In(TeO3)F [P21/c] by ML-r2SCAN and r2SCAN+rVV10 => high-frequency relative permittivity 3.79
Sr2CaAl2Si3O12 [Pna21] by ML-HSE06, on the structure from r2SCAN => ε∞ (HSE06) 2.61